Estimated by a model fitted to DFT

Calculations on Ti on W's site next to Ti on W's site in 2H-WSe2 with estimated HSE06 (remark: shallow levels aren't counted) yield a transition level above valence band (-1/-2) of 0.54 eV.

With ML-HSE06, we obtain for Nb on Y's site next to Sc on Y's site in bixbyite Y2O3 (remark: shallow levels aren't counted) a (0/-1) level measured from the valence band maximum of 5.31 eV.

With ML-estimated HSE06, we obtain for substitutional phosphorus on the oxygen sublattice beside substitutional lithium on the silicon sublattice in α-quartz SiO2 (P3221) (remark: shallow levels aren't counted) a ε(+3/+2) − E_V of 1.87 eV.

Calculations on the N_O-Ta_Ce complex in ceria (CeO2) (Fm-3m) with ML-predicted HSE06 (remark: shallow levels aren't counted) yield a ε(0/-1) referenced to the valence band edge of 3.41 eV.

Calculations on substitutional Ga on the N sublattice paired with a Be_i interstitial in wurtzite GaN with ML-predicted HSE06 (remark: shallow levels aren't counted) yield a location of ε(+4/+3) above the valence band edge of 0.47 eV.

With ML-predicted HSE06, we obtain for the In_Ca-O_i complex in CaF2 (Fm-3m) (remark: shallow levels aren't counted) a ε(-1/-3) − E_V of 8.65 eV.

With ML-predicted HSE06, we obtain for interstitial C next to interstitial Fe in beta-Ga2O3 (C2/m) (remark: shallow levels aren't counted) a E(+4/+3) − E_VBM of 1.47 eV.

With ML-HSE06, we obtain for the C_O-Se_O complex in orthorhombic Si2N2O (remark: shallow levels aren't counted) a +2/+1 level, VBM-referenced of 0.63 eV.

Calculations on the Mn_Si substitutional defect immediately neighbouring a single Be atom replacing Si in 4H-SiC (P63mc) with ML-estimated HSE06 (remark: shallow levels aren't counted) yield a ε(+1/0) − E_V of 0.03 eV.

With ML-HSE06, we obtain for Sc at a site normally held by Al paired with Nb occupying one Al site at nearest-neighbour distance in wurtzite AlN (P63mc) (remark: shallow levels aren't counted) a transition level above valence band (-1/-2) of 5.51 eV.

Calculations on the gallium vacancy paired with an oxygen interstitial in 3C-GaP with estimated HSE06 (remark: shallow levels aren't counted) yield a (-1/-2) level measured from the valence band maximum of 1.21 eV.

With ML-HSE06, we obtain for a vacancy of In next to a vacancy of In in crystalline InGaZnO4, with Ga and Zn ordered in rows (remark: shallow levels aren't counted) a (-4/-5) level measured from the valence band maximum of 2.41 eV.

With estimated HSE06, we obtain for F on O's site next to P on O's site in wurtzite ZnO (P63mc) (remark: shallow levels aren't counted) a E(+1/0) − E_VBM of 1.04 eV.

With ML-HSE06, we obtain for a complex of a Ti_Mo substitution and substitutional Y on the Mo sublattice in 2H-MoS2 (remark: shallow levels aren't counted) a -2/-3 thermodynamic level (from VBM) of 1.25 eV.

Calculations on the W_Hf-Be_i pair in ferroelectric orthorhombic HfO2 with ML-predicted HSE06 (remark: shallow levels aren't counted) yield a ε(-4/-6) referenced to the valence band edge of 5.95 eV.

Calculations on Ga on Zr's site next to Li on Zr's site in HfZrO4 (Pc) (an ordered alloy) with ML-HSE06 (remark: shallow levels aren't counted) yield a -1/-2 level relative to the VBM of 1.46 eV.